Estimates from a network trained on simulations for materials that may not exist (not simulated directly):

Fe1 Zr2(116) surface (Immm) / ML-DFT (r2SCAN) / vacuum work function 3.60 eV